Estimated by a model fitted to DFT

Compound & Symmetry & System & Theory & Remark & Result \\
\hline
wurtzite AlN & - & Lu in interstitial configuration in the +3 charge state & ML-estimated HSE06 & - & activation energy for migration 1.62 eV \\
HfO2 & Pca21 & one La atom in place of a host Hf atom and K at an interstitial site on neighbouring sites & ML-estimated HSE06 & - & binding energy evaluated at mid-gap 0.36 eV \\
cuprite Cu2O & - & Zr on the Cu sublattice in the first coordination shell of P at a site normally held by Cu & surrogate HSE06 & - & complex binding energy, P_Cu(0) + Zr_Cu(+1) → P_Cu–Zr_Cu(+1) 0.53 eV \\
CuAu-I ordered InGaAs2 & P-4m2 & Zr on the In sublattice and Fe at an interstitial site side by side, an ordered alloy & surrogate HSE06 & - & binding energy for E_F pinned at the conduction band's bottom 0.11 eV \\
C-type Y2O3 & - & empty O lattice site directly beside a single Mn interstitial & surrogate HSE06 & - & binding energy (positive if they attract) (v_O(+1) + Mn_i(+1) → v_O–Mn_i(+2)) 0.4 eV \\
HfSiO4 & - & mobile interstitial Ag with charge +2, zircon-type & ML-estimated r2SCAN & - & energy barrier for diffusion (excluding formation) 0.28 eV \\
β-Ga2O3 & - & one Ga atom in an interstitial position and an empty O lattice site on neighbouring sites & surrogate HSE06 & - & complex binding energy for total charge +1 1.12 eV \\
α-quartz GeO2 & P3121 & Ag_Ge-Mn_Ge pair & ML-estimated HSE06 & - & reaction energy gain for Ag_Ge(+1) + Mn_Ge(+1) → Ag_Ge–Mn_Ge(+2) 0.15 eV \\
α-Al2O3 & - & As_O-B_Al complex & estimated HSE06 & shallow levels aren't counted & 0/-1 charge-state transition energy above the VBM 3.62 eV \\
HfZrO4 & Pc & O at an interstitial site as a nearest neighbour of P on the Hf sublattice, an ordered alloy & ML-HSE06 & shallow levels aren't counted & ε(-1/-3) referenced to the valence band edge 4.51 eV \\
zinc-blende GaP & - & W-on-Ga substitution next to O at a site normally held by P & ML-estimated HSE06 & shallow levels aren't counted & transition level for 0/-1 relative to the VBM 1.85 eV \\
diamond & - & interstitial Se atom in the 0 charge state & ML-r2SCAN & - & diffusion barrier 4.87 eV \\
WS2 & P63/mmc & interstitial calcium diffusion, bulk 2H, charge +2 & ML-estimated r2SCAN & - & migration energy 1.41 eV \\
zinc-blende ZnS & - & Al_Zn-N_i complex & ML-HSE06 & shallow levels aren't counted & (+2/+1) level measured from the valence band maximum 0.18 eV \\
GaSb-I & - & substitutional Na on the Ga sublattice next to a V_Ga vacancy & ML-estimated HSE06 & shallow levels aren't counted & -2/-3 thermodynamic level (from VBM) 0.48 eV \\
SnO & P4/nmm & 0 state of N on interstitial sites, tetragonal & estimated HSE06 & - & long-range migration barrier 1.32 eV \\
rutile SnO2 & - & nearest-neighbour pair of interstitial Sn and the Cl_O substitutional defect & ML-predicted HSE06 & shallow levels aren't counted & transition level above valence band (+2/+1) 2.66 eV \\
cubic BN & - & Si on B's site next to interstitial Cr & ML-estimated HSE06 & - & binding energy (positive if they attract) (Si_B(0) + Cr_i(-1) → Si_B–Cr_i(-1)) 2.34 eV \\
ceria (CeO2) & Fm-3m & interstitial Na with the Zn-on-Ce substitution as its nearest neighbour & surrogate HSE06 & shallow levels aren't counted & charge transition level (+2/+1) below the conduction band minimum 3.08 eV \\
α-quartz SiO2 & - & complex of substitutional Y on the Si site and one K atom in an interstitial position at nearest-neighbour separation & ML-estimated HSE06 & shallow levels aren't counted & transition level above valence band (+1/0) 1.34 eV \\
bulk 2H-WSe2 & - & Be on W's site next to a vacancy of W & estimated HSE06 & shallow levels aren't counted & thermodynamic charge transition level (-1/-2) from the valence band 0.75 eV \\
zinc-blende AlAs & - & Br on interstitial sites carrying total charge +1 & ML-estimated HSE06 & - & migration barrier 1.34 eV \\
Si3N4 & P63/m & C migration by the interstitial mechanism, β-phase, charge +2 & ML-r2SCAN & - & activation energy for migration 1 eV \\
zinc-blende InP & - & As on In's site next to Zn on In's site & estimated HSE06 & shallow levels aren't counted & ε(0/-1) referenced to the valence band edge 1.18 eV \\
diamond-cubic Ge & - & single Na interstitial immediately neighbouring Te occupying one Ge site & ML-predicted HSE06 & - & binding energy when E_F lies at the valence band's top -0.54 eV \\
wurtzite GaN & - & Y on the Ga site beside Li substituting for Ga & surrogate HSE06 & - & fixed-charge binding energy (q = -1) 0.24 eV \\
4H-SiC & P63mc & Mg in place of one Si atom next to S on the Si site & ML-predicted HSE06 & shallow levels aren't counted & charge transition level (0/-1) below the conduction band minimum 0.39 eV \\
orthorhombic Si2N2O & - & interstitial Na immediately neighbouring the Na_i defect & surrogate HSE06 & - & binding energy when E_F lies at mid-gap -0.62 eV \\
zinc-blende SiGe & F-43m & complex of F at an interstitial site and Ag substituting for Ge at nearest-neighbour separation, an ordered alloy & ML-predicted HSE06 & - & charge-conserving binding energy for Ag_Ge(0) + F_i(+1) → Ag_Ge–F_i(+1) 0.64 eV \\
monoclinic ZrO2 & P21/c & Ca at a Zr site paired with a Zr_i interstitial & surrogate HSE06 & - & energy lowering upon pairing, Ca_Zr(-2) + Zr_i(+1) → Ca_Zr–Zr_i(-1) 0.89 eV \\
zinc-blende BAs & - & Al atom occupying a B site paired with substitutional F on the As sublattice & ML-predicted HSE06 & shallow levels aren't counted & transition level above valence band (+2/+1) 0.24 eV \\
silicon & - & Li on Si's site next to interstitial Fe & ML-predicted HSE06 & - & binding energy with the Fermi level at the conduction band's bottom 1.2 eV \\